# Values estimated by a neural network (not simulated directly)

| crystal | space group | functional | remark | result |
|---|---|---|---|---|
| Fr2Cs2PrYGa2Cl12 | P-1 | ML-r2SCAN+rVV10 | - | ΔEf -2.21 eV/atom |
| monoclinic Na5TaO5 | C2/c | ML-r²SCAN | - | B0 60 GPa |
| In9As2S16 | P1 | ML-vdW-DF3-opt2 | - | predicted VBM–CBM gap 0.00 eV |
| tetragonal NbPd3(001) grown on tetragonal strontium peroxide (001) | - | ML-r2SCAN+rVV10 | this method failed a lab check | ideal work of separation 5.96 J m⁻² |